Learned estimates of DFT results (not first-principles results):

Within ML-r2SCAN, SiB₄P₃ (P4̄3m, No. 215) is found to have a bulk elastic modulus of 159 GPa. Within ML-r2SCAN, Zr₃SbC (Pm3̄m, No. 221) is found to have a bulk elastic modulus of 141 GPa. Within ML-r2SCAN, the La-Zr-Au compound LaZr₂Au₃ (Pmmm, No. 47) is found to have a bulk elastic modulus of 106 GPa. Au3CaSb2 (I4/mmm) was studied in ML-r2SCAN, where its bulk elastic modulus equals 74 GPa. Within ML-r2SCAN, the La-Au compound LaAu (P4/nmm, No. 129) is found to have a bulk elastic modulus of 65 GPa. Within ML-r2SCAN, BaPbGa₄O₈ (barium lead gallium oxide) (Imm2, No. 44) is found to have a bulk elastic modulus of 84 GPa. Within ML-r2SCAN, KTc₄O₈ (potassium technetium oxide) (C2/m, No. 12) is found to have a bulk elastic modulus of 118 GPa. Na2SiAs2 (Ibam) was studied in ML-r2SCAN, where its bulk elastic modulus equals 30.7 GPa. LaRe₂SiC (Cmcm, No. 63) was studied in ML-r²SCAN+U, where its bulk elastic modulus equals 189 GPa. NaInHfTeSe6 (C2) was studied in ML-r²SCAN+rVV10, where its bulk elastic modulus equals 29.0 GPa. Within ML-PBEsol, Ti2MnPtAl4 (P4/mmm) is found to have a bulk elastic modulus of 146 GPa. HfZrN₂ICl (P2, No. 3) was studied in ML-r2SCAN, where its bulk elastic modulus equals 29.8 GPa.